Every entry in this file is a machine-learned estimate of what the listed functional would return, not a calculated or measured result. Some random noise has been added.

The ML-estimated HSE06 binding energy of the complex for neutral defects (positive means attraction) for a Ti_Ge-Mn_Ge pair in diamond-cubic Ge (Fd-3m) is 1.9 eV.
Note that the ML-estimated r²SCAN interfacial segregation energy for a single palladium interstitial at the junction of Os and Ge (001) (remark: an idealized interface) is about -2.0 eV.
Density functional theory with ML-estimated HSE06 puts the binding energy (positive if they attract) (between neutral defects) for Be on Zn's site next to interstitial Sc in ZnTe (F-43m) at 0.5 eV.
The binding energy E_b (isolated defects minus complex) for neutral pair from neutral constituents obtained with ML-estimated HSE06 for a bismuth–chlorine defect pair (Bi_As–Cl_i) in cubic gallium arsenide is about 0.3 eV.
The ML-estimated r2SCAN+rVV10 result for the work of separation (relaxed separated slabs minus the joined interface, per unit area, with the impurity on its preferred side) of Pt (001) bonded to IrO2 (100) with fluorine at an areal density of 13.0 nm^-2 in between (remark: this method has passed no lab check, and failed one on pairs that react) is about 2.4 J m-2.
In the ML-estimated r²SCAN description of a film of Ti (0001) on AlF3 (10-10) with hydrogen at 6.7 atoms per nm² at the interface (remark: not checked against measurements), the interfacial work of separation (both surfaces relaxed, impurity retained by the one that binds it more strongly) is 1.1 J m-2.
The ML-estimated r²SCAN result for the best-site segregation energy of interstitial sodium at the interface of Ge (110) with an overlayer of Ti (hcp) (remark: an idealized interface) is -1.4 eV.
[ML-estimated r2SCAN+rVV10] The relaxed work of separation (cost per unit area of detaching the film, with the impurity on the more favourable face) for the Ag (111)/TiN (110) interface with 11.2 magnesium atoms per square nanometre (remark: this method has passed no lab check, and failed one on pairs that react) is 2.39 J m-2.
Turning to the Sc/Ge (111) interface with the W_i defect (remark: an idealized interface), the ML-estimated r²SCAN dopant segregation energy (positive if the dopant prefers the semiconductor interior to every interface site) amounts to about -3.24 eV.
ML-estimated r²SCAN interfacial segregation energy (energy at the preferred interface site, taking the semiconductor interior as zero) for the vanadium interstitial at the plane of contact between La5Si3 and SiGe (001) (remark: an idealized interface): about -1.12 eV.
